Machine-learning estimates, not calculations

TiAl(110)/MnAs(10-10) interface by ML-estimated r²SCAN+rVV10 → work of separation (WoS) 2.24 J/m^2
PtCoO2(01-12)/Cu2SnTe3(010) interface by ML-estimated r²SCAN+rVV10 → work of separation (WoS) 1.22 J/m^2